A fitted model's guesses for materials that may not exist

We ran ML-r2SCAN+rVV10 on B6H15ClN2S (P1) and found that its predicted direct band gap deformation potential ∂E_g,dir/∂ln V is 0.68 eV.

When BaNi(SeO4)2 (R-3) is calculated with ML-r2SCAN+U, the predicted direct band gap deformation potential ∂E_g,dir/∂ln V is -0.30 eV.

We ran ML-r2SCAN+U on LiCoGaF6 (P4_2nm) and found that its predicted direct band gap deformation potential ∂E_g,dir/∂ln V is 0.57 eV.

We ran ML-r2SCAN+rVV10 on SnGeSe2 (Pnma) and found that its predicted direct band gap deformation potential ∂E_g,dir/∂ln V is 2.36 eV.

When C8H6Hf3NaO2 (C2/c) is calculated with ML-r2SCAN+rVV10, the predicted direct band gap deformation potential ∂E_g,dir/∂ln V is 0.99 eV.

When C12H14Br4N4O2Pt (P-1) is calculated with ML-r2SCAN+rVV10, the predicted direct band gap deformation potential ∂E_g,dir/∂ln V is 0.57 eV.

When MgVO4 (Imma) is calculated with ML-r2SCAN+U, the predicted direct band gap deformation potential ∂E_g,dir/∂ln V is 0.69 eV.

When Mg2Te3Se9O26 (Cm) is calculated with ML-r2SCAN+U, the predicted direct band gap deformation potential ∂E_g,dir/∂ln V is -0.22 eV.

We ran ML-r2SCAN+U on Y2FeSbO7 (P21/c) and found that its predicted direct band gap deformation potential ∂E_g,dir/∂ln V is -0.36 eV.

When Ga12H12BIN8Pb (P-1) is calculated with ML-r2SCAN+rVV10, the predicted direct band gap deformation potential ∂E_g,dir/∂ln V is -0.85 eV.

When monoclinic double perovskite Sr2HoTaO6 is calculated with ML-r2SCAN (remark: 4f levels left out), the predicted direct band gap deformation potential ∂E_g,dir/∂ln V is -2.30 eV.

We ran ML-r2SCAN+U on Co3FeNb8O24 (P2) and found that its predicted direct band gap deformation potential ∂E_g,dir/∂ln V is 3.64 eV.

We ran ML-r2SCAN on Ba2GeS3F2 (Pnma) and found that its predicted direct band gap deformation potential ∂E_g,dir/∂ln V is -0.07 eV.

We ran ML-r2SCAN+rVV10 on KLaTe4 (P4/nbm) and found that its predicted direct band gap deformation potential ∂E_g,dir/∂ln V is 0.22 eV.

We ran ML-r2SCAN+U on ScAl2MoO6 (C2/c) and found that its predicted direct band gap deformation potential ∂E_g,dir/∂ln V is -0.55 eV.

When SbMgInSe3 (Cm) is calculated with ML-r2SCAN+rVV10, the predicted direct band gap deformation potential ∂E_g,dir/∂ln V is 1.38 eV.

When SrY2S4 (Cmcm) is calculated with ML-r2SCAN+rVV10, the predicted direct band gap deformation potential ∂E_g,dir/∂ln V is 3.01 eV.

When La3O4Br (Cmcm) is calculated with ML-r2SCAN, the predicted direct band gap deformation potential ∂E_g,dir/∂ln V is -0.94 eV.

We ran ML-r2SCAN+rVV10 on NaLi2In6Au3S12 (P2/c) and found that its predicted direct band gap deformation potential ∂E_g,dir/∂ln V is 0.05 eV.

When Sr3NiNb2O9 (P-3m1) is calculated with ML-r2SCAN, the predicted direct band gap deformation potential ∂E_g,dir/∂ln V is 3.09 eV.

We ran ML-r2SCAN+rVV10 on K6Si2OSe6 (P2_1/c) and found that its predicted direct band gap deformation potential ∂E_g,dir/∂ln V is -3.72 eV.

When Y2HfO5 (Pnma) is calculated with ML-r2SCAN, the predicted direct band gap deformation potential ∂E_g,dir/∂ln V is -0.43 eV.

We ran ML-r2SCAN on SrIn2S4 (I422) and found that its predicted direct band gap deformation potential ∂E_g,dir/∂ln V is -1.55 eV.

We ran ML-r2SCAN+U on TiSbO4 (P2_12_12_1) and found that its predicted direct band gap deformation potential ∂E_g,dir/∂ln V is -0.11 eV.

We ran ML-r2SCAN+rVV10 on MnHfTe3 (P-1) and found that its predicted direct band gap deformation potential ∂E_g,dir/∂ln V is 2.77 eV.

We ran ML-r2SCAN on C16H19BrO3S (P-1) and found that its predicted direct band gap deformation potential ∂E_g,dir/∂ln V is 0.78 eV.

We ran ML-r2SCAN+rVV10 on Bi2Te3 (P21/m) and found that its predicted direct band gap deformation potential ∂E_g,dir/∂ln V is 1.78 eV.

We ran ML-r2SCAN on BiRu(BO3)2 (R-3) and found that its predicted direct band gap deformation potential ∂E_g,dir/∂ln V is 0.90 eV.

We ran ML-r2SCAN+rVV10 on C24H28Ni2 (I-4m2) and found that its predicted direct band gap deformation potential ∂E_g,dir/∂ln V is 0.60 eV.

When LaAl3In2SnO11 (P-1) is calculated with ML-r2SCAN, the predicted direct band gap deformation potential ∂E_g,dir/∂ln V is -7.19 eV.

We ran ML-r2SCAN on CaAgF4 (I4_1/a) and found that its predicted direct band gap deformation potential ∂E_g,dir/∂ln V is -0.17 eV.

When Sb5Si11 (P-1) is calculated with ML-r2SCAN, the predicted direct band gap deformation potential ∂E_g,dir/∂ln V is 1.90 eV.